Machine-learning estimates, not calculations

Calculations on the phosphorus–yttrium complex (P_N–Y_Ga) in hexagonal GaN with estimated hybrid DFT (HSE06) yield an E_bind (positive = bound) for P_N• + Y_Ga× + 3 h⁺ -> (P_N–Y_Ga)•••• of 0.2 eV.
Calculations on the tungsten–sodium complex (W_Ga–Na_i) in cubic GaAs with ML-hybrid DFT (HSE06) (remark: shallow levels aren't counted) yield a (+/0) defect level above the top of the valence band of 0.93 eV.
Calculations on the magnesium–silicon complex (Mg_C–Si_C) in 4H-SiC with surrogate hybrid DFT (HSE06) (remark: shallow levels aren't counted) yield a (0/−) defect level above the top of the valence band of 1.94 eV.
Calculations on the fluorine–fluorine complex (F_O–F_i) in Cu2O (space group Pn-3m, No. 224) with ML-predicted hybrid DFT (HSE06) yield an E_bind (positive = bound) for F_O′ + F_i′ -> (F_O–F_i)′′ of 0.01 eV.
Calculations on Ga on O's site next to Si on Zr's site in monoclinic ZrO2 (space group P21/c) with estimated hybrid DFT (HSE06) (remark: shallow levels aren't counted) yield a (0/−) defect level above the top of the valence band of 3.32 eV.
With estimated hybrid DFT (HSE06), we obtain for the beryllium–oxygen complex (Be_Ga–O_i) in β-Ga2O3 an E_bind (positive = bound) for Be_Ga′ + O_i• -> (Be_Ga–O_i)× of 1.32 eV.
With surrogate hybrid DFT (HSE06), we obtain for the molybdenum–copper complex (Mo_W–Cu_i) in 2H-WS2 (space group P6_3/mmc, No. 194) an E_bind (positive = bound) for Mo_W× + Cu_i• -> (Mo_W–Cu_i)• of -0.01 eV.
With ML-predicted hybrid DFT (HSE06), we obtain for vanadium migration by the interstitial mechanism in CaF2 (space group Fm-3m) (fluorite-type, charge +5) a migration barrier of 2.78 eV.
Calculations on the tin–beryllium complex (Sn_Ge–Be_i) in diamond-cubic Ge (space group Fd-3m, No. 227) with estimated hybrid DFT (HSE06) yield an E_bind (positive = bound) for Sn_Ge× + Be_i•• -> (Sn_Ge–Be_i)•• of 0.04 eV.
With ML-predicted hybrid DFT (HSE06), we obtain for the beryllium–germanium complex (Be_Al–Ge_Al) in alpha-Al2O3 (remark: shallow levels aren't counted) a (2−/4−) defect level above the top of the valence band of 8.09 eV.
Calculations on the arsenic–lithium complex (As_Hf–Li_i) in m-HfO2 with surrogate hybrid DFT (HSE06) yield an E_bind (positive = bound) for neutral defects of 3.12 eV.
With surrogate hybrid DFT (HSE06), we obtain for the silicon–oxygen complex (Si_Ga–O_i) in InGaZnO4 (space group P2/m, No. 10) (chemically ordered alloy) an E_bind (positive = bound) for Si_Ga• + O_i• -> (Si_Ga–O_i)•• of -0.44 eV.
With ML-hybrid DFT (HSE06), we obtain for Ag on Y's site next to Al on Y's site in cubic Y2O3 (space group Ia-3) (remark: shallow levels aren't counted) a (0/−) defect level above the top of the valence band of 1.66 eV.
With surrogate hybrid DFT (HSE06), we obtain for the scandium–cobalt complex (Sc_Mg–Co_i) in B1 MgO an E_bind (positive = bound) for Sc_Mg• + Co_i′ -> (Sc_Mg–Co_i)× of 0.98 eV.
With ML-estimated hybrid DFT (HSE06), we obtain for B on Sn's site next to interstitial Li in rutile SnO2 (space group P42/mnm) an E_bind (positive = bound) for B_Sn• + Li_i• -> (B_Sn–Li_i)•• of 0.48 eV.
Calculations on the beryllium–antimony complex (Be_Hf–Sb_Hf) in ordered Hf0.5Zr0.5O2 (space group Pc, No. 7) (chemically ordered alloy) with surrogate hybrid DFT (HSE06) yield an E_bind (positive = bound) for neutral defects of 3.54 eV.